All values below are estimates from a machine-learned model of what the named method would give, not calculations or measurements. Some random noise has been added.

For a vacancy with two Mg on neighbouring lattice sites in silicon with interstitial O attached, we find the estimated HSE06 neutral-interstitial binding energy to be 2.4 eV.
The total association energy (energy released when the vacancy and all dopants come together, all species neutral) that estimated HSE06 assigns to the vacancy-dopant cluster C2SiV in Ge is about -0.2 eV.
The value we adopt for the estimated r2SCAN relaxed work of separation (cost per unit area of detaching the film, with the impurity on the more favourable face) of In(101) on Al-ended V2AlC(0001) (211 MAX structure) with P at 1/4 monolayer coverage where the two meet (remark: not checked against measurements) is about 0.4 J/m².
With the estimated HSE06 functional, the pair binding strength (energy by which the neutral pair lies below its separate neutral constituents) for the Cu adatom immediately neighbouring a vacancy left by a missing Se atom in monolayer MoSe2 works out to about 2.44 eV.
The estimated r2SCAN prediction for the segregation energy (minimum dopant energy over interface sites minus its energy within the semiconductor) of a single Mo interstitial sitting between the HfSi film and the Ge(110) surface (remark: an idealized interface) is -3.02 eV.
When ZnTe (F-43m) containing Sc on the Zn sublattice and In at a site normally held by Zn as nearest neighbours is treated with estimated HSE06, the pairing energy (isolated neutral defects minus neutral pair, positive if bound) is about 0.7 eV.
With estimated HSE06, the total binding energy (neutral cluster relative to all its separate neutral parts, positive if bound) for a complex of one vacancy and two Mg and two B on adjoining lattice sites in Ge is 1.9 eV.
The value we adopt for the estimated HSE06 defect-pair binding energy (all species neutral, positive for attraction) of a single N atom replacing O and a single F interstitial on neighbouring sites in wurtzite BeO is 3.6 eV.
Estimated HSE06 | one Hf atom in an interstitial position and the S-on-Ge substitution side by side in germanium | neutral-pair binding energy | 1.90 eV
The estimated HSE06 value of the defect-pair binding energy for the first-neighbour pair formed by substitutional As on the S site and one Cu atom in place of a host Mo atom in monolayer MoS2 (remark: all defects neutral) is 0.6 eV.
What does estimated r2SCAN give for the relaxed separation work of the Pd(111)/baddeleyite-type ZrO2(111) interface after the addition of C at 10.1 atoms per nm² (remark: not checked against measurements)? about 0.05 J/m².
Going by estimated r2SCAN, the segregation energy (energy change on moving the dopant from inside the semiconductor to its most stable interface site) for the TiRu (relaxed from COD 1537946)/Si(001) interface with one N atom in place of a host Si atom (remark: an idealized interface) should be -2.0 eV.
The value we adopt for the estimated r2SCAN separation energy per unit area (after relaxation, impurity kept on the side that minimizes the energy) of Rh(111) deposited over 5.0e14 Mg atoms per square centimetre on calcite-type CaCO3(10-14) (remark: not checked against measurements) is about 0.6 J/m2.
For a complex of O at a site normally held by As and Ni occupying one B site at nearest-neighbour separation in BAs (F-43m), the defect-pair binding energy (all species neutral, positive for attraction) at the estimated HSE06 level of theory is 1.6 eV.
The interface segregation energy (referenced to the dopant inside the semiconductor, negative if the best interface site attracts it) obtained with estimated r2SCAN for an interface between amorphous SrO and SiGe(001) containing substitutional Te on the Si site (remark: an idealized interface; a learned potential made the glass) is -0.87 eV.
The short answer is that the estimated r2SCAN relaxed work of separation (impurity left on the energetically preferred surface) for Fe2P-type Pd2Si(11-21) coated with Au(001), with N at an areal density of 7.5 nm^-2 at the boundary (remark: not checked against measurements) is 0.62 J/m².
The value we adopt for the estimated HSE06 pair binding energy of the nearest-neighbour pair of a single Y atom replacing Te and Fe occupying one Te site in monolayer MoTe2 (remark: all defects neutral) is 0.92 eV.
Here the relaxed work of adhesion for Sn-ended 211 MAX-type Zr2SnC(0001) coated with Al3Sc(111), with 8.6 atoms/nm² of N at the boundary (remark: this method has passed no lab check, and failed one on pairs that react) is given by estimated r2SCAN+rVV10 as 0.7 J/m2.
